Estimates, from a fitted model

Columns: ML-estimated band gap [eV]; ML-estimated volume per atom [Å³/atom]; ML-estimated Youngs modulus [gigapascals]; ML-estimated Debye temperature θ_D [K]; ML-estimated melting point [kelvins]
Nd$_2$Cr$_2$O$_9$ = 2.4 14.5 91 369 1600
LiBiTe2O8 = 3.1 12.6 124 366 1300
ErScO$_3$ = 5.9 12.2 230 512 2400
CdS$_{0.02}$Te$_{0.98}$ = 1.5 33 38.0 158 1300
Ge$_{0.14}$Sn$_{0.86}$O$_2$ = 3.8 11.5 261 558 1900
Cd$_2$GaAgTe$_4$ = 1.2 31 42.5 168 1100
CoCuH$_{24}$Se$_2$O$_{20}$ = 3.4 9.2 31.1 351 500
CdPAgS$_3$ (#9) = 2.5 21 44.5 214 990
BiPbNO2 = 1.2 15.7 113 231 1100
In$_5$SnSb$_3$S = 0.23 32 49.5 188 780
Mg$_3$Sb$_{1.97}$N$_{0.03}$ (#164) = 0.78 26 41.7 231 1200
SmLuTlTe$_3$ = 0.9 33 52 162 1600
Ca$_3$AlAs$_3$ = 1.4 25 78 317 1600
YCu0.97K0.03S2 = 2.4 21 82 302 1500
Ba$_5$Ca$_4$Yb$_8$O$_{21}$ = 4.0 15.1 152 369 2300
LiCdAs = 0.60 20 81 299 1200